orthorhombic ScNi$_2$Cu (130) (Cmcm)
functional: ML-RPBE
adsorption energy of H by RPBE: -0.68 eV